AlP/Al0.4375Ga0.5625As on GaAs(001) / ML-HSE06 + spin-orbit coupling (remark: this method failed a lab check) / conduction-band offset (Al0.4375Ga0.5625As minus AlP): 0.7 eV
Ge0.9375Sn0.0625/Si0.84375Ge0.15625 heterojunction, pseudomorphic on Si0.75Ge0.25(001) / ML-HSE06 + spin-orbit coupling (remark: this method failed a lab check) / conduction-band offset (Si0.84375Ge0.15625 minus Ge0.9375Sn0.0625): -0.4 eV
Hg0.5Mg0.5S/GaAs heterojunction, pseudomorphic on GaAs(001) / ML-HSE06 + spin-orbit coupling (remark: this method failed a lab check) / conduction-band offset (GaAs minus Hg0.5Mg0.5S): 0.6 eV
AlN/In0.0625Ga0.9375N heterojunction, pseudomorphic on AlN(0001) / ML-HSE06 + spin-orbit coupling (remark: this method failed a lab check) / conduction-band offset (In0.0625Ga0.9375N minus AlN): -1.6 eV
In0.4375Al0.375Ga0.1875As/In0.3125Al0.6875As0.5P0.5 heterojunction, pseudomorphic on Al0.4375Ga0.5625As(001) / ML-HSE06 + spin-orbit coupling (remark: this method failed a lab check) / conduction-band offset (In0.3125Al0.6875As0.5P0.5 minus In0.4375Al0.375Ga0.1875As): 0.2 eV
In0.1875Ga0.8125As/In0.8125Ga0.1875As0.625P0.375 heterojunction, pseudomorphic on GaAs(001) / ML-HSE06 + spin-orbit coupling (remark: this method failed a lab check) / conduction-band offset (In0.8125Ga0.1875As0.625P0.375 minus In0.1875Ga0.8125As): -0.2 eV
Si0.03125Ag0.96875/ZnS0.3125Te0.6875 heterojunction, pseudomorphic on Ge(001) / ML-HSE06 + spin-orbit coupling (remark: this method failed a lab check) / conduction-band offset (ZnS0.3125Te0.6875 minus Si0.03125Ag0.96875): 0.6 eV
In0.375Ga0.625As/In0.5625Al0.3125Ga0.125P heterojunction, pseudomorphic on GaAs0.1875P0.8125(001) / ML-HSE06 + spin-orbit coupling (remark: this method failed a lab check) / conduction-band offset (In0.5625Al0.3125Ga0.125P minus In0.375Ga0.625As): 0.3 eV
In0.6875Al0.3125P/Si0.96875Sn0.03125 heterojunction, pseudomorphic on GaAs(110) / ML-HSE06 + spin-orbit coupling (remark: this method failed a lab check) / conduction-band offset (Si0.96875Sn0.03125 minus In0.6875Al0.3125P): -0.5 eV
In0.125Ga0.875As/Hg0.0625Mg0.9375S on GaAs(001) / ML-HSE06 + spin-orbit coupling (remark: this method failed a lab check) / conduction-band offset (Hg0.0625Mg0.9375S minus In0.125Ga0.875As): 0.4 eV
GaAs0.6875Sb0.3125/In0.375Al0.625As0.4375P0.5625 heterojunction, pseudomorphic on GaAs(001) / ML-HSE06 + spin-orbit coupling (remark: this method failed a lab check) / conduction-band offset (In0.375Al0.625As0.4375P0.5625 minus GaAs0.6875Sb0.3125): 0.1 eV
AlAs0.3125Sb0.6875/In0.25Ga0.75Sb heterojunction, pseudomorphic on InP(001) / ML-HSE06 + spin-orbit coupling (remark: this method failed a lab check) / conduction-band offset (In0.25Ga0.75Sb minus AlAs0.3125Sb0.6875): -0.1 eV
InAs0.0625P0.9375/Zn0.8125Mg0.1875Te heterojunction, pseudomorphic on InAs0.875P0.125(001) / ML-HSE06 + spin-orbit coupling (remark: this method failed a lab check) / conduction-band offset (Zn0.8125Mg0.1875Te minus InAs0.0625P0.9375): 1.2 eV
In0.8125Ga0.1875As0.6875Sb0.3125/Hg0.1875Cd0.8125Se heterojunction, pseudomorphic on InP(001) / ML-HSE06 + spin-orbit coupling (remark: this method failed a lab check) / conduction-band offset (Hg0.1875Cd0.8125Se minus In0.8125Ga0.1875As0.6875Sb0.3125): -0.2 eV
InAs0.9375Sb0.0625/InP0.6875Sb0.3125 heterojunction, pseudomorphic on GaSb(001) / ML-HSE06 + spin-orbit coupling (remark: this method failed a lab check) / conduction-band offset (InP0.6875Sb0.3125 minus InAs0.9375Sb0.0625): 0.4 eV
GaAs0.8125P0.1875/In0.25Ga0.75P heterojunction, pseudomorphic on GaAs(110) / ML-HSE06 + spin-orbit coupling (remark: this method failed a lab check) / conduction-band offset (In0.25Ga0.75P minus GaAs0.8125P0.1875): 0.2 eV